Estimates from a network trained on simulations for possibly hypothetical materials (not simulated directly):

ML-r2SCAN meta-GGA gives As<sub>2</sub>Cu<sub>27</sub>Sc<sub>4</sub>Se<sub>25</sub>Si (space group P2/m, No. 10) a bulk modulus of 71 GPa.
ML-r2SCAN meta-GGA predicts that IrLaRu<sub>3</sub>Sb<sub>12</sub> (space group R-3, No. 148) (temperature: 300) has an isotopically pure average lattice thermal conductivity at 300 K (r2SCAN, BTE) of 2.02 W/(m K).
ML-r2SCAN meta-GGA gives Na4MgBi2O7 (space group Pmn21) (at 300 K) an isotopically pure κ<sub>ph</sub> of 2.28 W/(m K).
ML-r2SCAN meta-GGA gives non-crystalline Zr<sub>37</sub>Te<sub>26</sub>S<sub>37</sub> (remark: a learned potential made the glass) a static dielectric constant ε<sub>0</sub> of 22.5.
ML-r2SCAN meta-GGA predicts that an Au<sub>3</sub>Zr/Al<sub>2</sub>O<sub>3</sub> gate stack, with 4.5 O/nm² at the interface (remark: a learned potential made the glass) has an unrelaxed W<sub>sep</sub> of 3.27 J m⁻².
ML-r2SCAN and r2SCAN+rVV10 gives Mn<sub>2</sub>NiTe<sub>2</sub> (space group Ibam, No. 72) a static k value of 19.4.
ML-r2SCAN+rVV10 gives amorphous Al45Si36Y19 oxide (remark: a learned potential made the glass) a Young's modulus E of 103 GPa.
ML-DFT (PBEsol) gives BaCdMgSb<sub>2</sub> (space group Pnma, No. 62) an elastic shear modulus of 21.0 GPa.